Rb2Y2ZrS6 (space group C2/m) by ML-r²SCAN+rVV10 → CBM effective mass 0.79 m_0